| Crystal | Functional | Remark | Electron barrier [eV] |
|---|---|---|---|
| monolayer GeSe supported on Cd(0001) | ML-r2SCAN+rVV10 with HSE06 band edges | this method failed a lab check | 0.67 |
| monolayer PtTe2 supported on Au(111) | ML-r2SCAN+rVV10 with HSE06 band edges | this method failed a lab check | 0.74 |
| monolayer ZrSe3 supported on In(101) | ML-r2SCAN+rVV10 with HSE06 band edges | this method failed a lab check | 0.36 |
| monolayer BiOBr supported on Tl(0001) | ML-r2SCAN+rVV10 with HSE06 band edges | this method failed a lab check | -0.52 |
| monolayer Bi2Se3 on Rh(111) | ML-r2SCAN+rVV10 with HSE06 band edges | this method failed a lab check | -0.66 |
| monolayer PtS2 supported on Pd(100) | ML-r2SCAN+rVV10 with HSE06 band edges | this method failed a lab check | 1.23 |
| monolayer PbI2 supported on Pb(110) | ML-r2SCAN+rVV10 with HSE06 band edges | this method failed a lab check | -0.28 |
| monolayer WSi2N4 supported on ZrN(100) | ML-r2SCAN+rVV10 with HSE06 band edges | this method failed a lab check | -0.05 |
| monolayer GeS supported on Nb2CS2 | ML-r2SCAN+rVV10 with HSE06 band edges | this method failed a lab check | 2.15 |
| monolayer GaS supported on Zn(0001) | ML-r2SCAN+rVV10 with HSE06 band edges | this method failed a lab check | 0.64 |
| monolayer α-In2Se3 (tetrahedral In down) supported on In(001) | ML-r2SCAN+rVV10 with HSE06 band edges | this method failed a lab check | 0.15 |
| monolayer WS2 supported on ZrSiSe | ML-r2SCAN+rVV10 with HSE06 band edges | this method failed a lab check | 1.16 |
| monolayer PdSe2 supported on Fe(110) | ML-r2SCAN+rVV10 with HSE06 band edges | this method failed a lab check | 1.09 |
| monolayer HfSe2 supported on Tl(0001) | ML-r2SCAN+rVV10 with HSE06 band edges | this method failed a lab check | 0.18 |
| monolayer SnS2 supported on Pt(111) | ML-r2SCAN+rVV10 with HSE06 band edges | this method failed a lab check | 0.33 |
| monolayer BiOBr supported on NiAl(110) | ML-r2SCAN+rVV10 with HSE06 band edges | this method failed a lab check | -0.13 |